These calculated values have been blurred a little, so none is exact

formula & symmetry & system & theory & remark & result \\
\hline
alpha-Al$_{2}$O$_{3}$ & R$\bar{3}$c & ($\mathrm{Mg_{Al}}$ + $\mathrm{Hf_{Al}}$) complex & approximate HSE06 hybrid DFT & - & pair binding energy (energy released on pairing) for $\mathrm{Hf_{Al}}^{•}$ + $\mathrm{Mg_{Al}}^{×}$ -> ($\mathrm{Hf_{Al}}$-$\mathrm{Mg_{Al}}$)$^{•}$ 0.25 eV \\
h-BN & P6$_{3}$/mmc & ($\mathrm{Si_{B}}$ + $\mathrm{O_{N}}$) complex & approximate HSE06 hybrid DFT & O_N–Si_B(-2) may not be converged & trap level E$_{t}$ − E$_{v}$ (2-/0) 5.09 eV \\
monoclinic HfO$_{2}$ & P2$_{1}$/c & ($\mathrm{Si_{Hf}}$ + $\mathrm{Sc_{Hf}}$) complex & approximate HSE06 hybrid DFT & the host may rearrange around Sc_Hf–Si_Hf(+1) & pair binding energy (energy released on pairing) for $\mathrm{Sc_{Hf}}^{×}$ + $\mathrm{Si_{Hf}}^{•}$ -> ($\mathrm{Sc_{Hf}}$-$\mathrm{Si_{Hf}}$)$^{•}$ 0.36 eV \\
HfZrO4 & Pc & Sc on Hf's site next to Ti on Hf's site, an ordered alloy & approximate HSE06 hybrid DFT & - & trap level E$_{t}$ − E$_{v}$ (-/0) 0.7 eV \\
gallium nitride (GaN) & - & ($\mathrm{B_{Ga}}$ + $\mathrm{As_{N}}$) complex & approximate HSE06 hybrid DFT & - & pair binding energy (energy released on pairing) for $\mathrm{As_{N}}^{•}$ + $\mathrm{B_{Ga}}^{•}$ -> ($\mathrm{As_{N}}$-$\mathrm{B_{Ga}}$)$^{••}$ 1.41 eV \\
magnesium oxide (MgO) & - & ($\mathrm{V_{Mg}}$ + $\mathrm{Sc_{Mg}}$) complex & approximate HSE06 hybrid DFT & - & pair binding energy (energy released on pairing) for neutral pair from neutral constituents 6.34 eV \\
indium gallium zinc oxide (InGaZnO$_{4}$) & P2/m & ($\mathrm{F_{O}}$ + $\mathrm{F_{O}}$) complex, an ordered alloy & approximate HSE06 hybrid DFT & - & pair binding energy (energy released on pairing) for $\mathrm{F_{O}}^{•}$ + $\mathrm{F_{O}}^{•}$ -> ($\mathrm{F_{O}}$-$\mathrm{F_{O}}$)$^{••}$ 0 eV \\
C & Fd$\bar{3}$m & ($\mathrm{C_{i}}$ + $\mathrm{Sn_{C}}$) complex & approximate HSE06 hybrid DFT & Sn_C–C_i(+2) may not be converged; Sn_C–C_i(+1) may not be converged; at or just beyond a band edge in HSE06 & trap level E$_{t}$ − E$_{v}$ (+/2+) -0.19 eV \\